Estimated by a model fitted to DFT

Calculations on a complex of substitutional magnesium on the hafnium sublattice and sulfur at an oxygen site in o-HfO2 in Pca21 with ML-estimated HSE06 (remark: shallow levels aren't counted) yield a thermodynamic charge transition level (0/-2) from the valence band of 2.6 eV.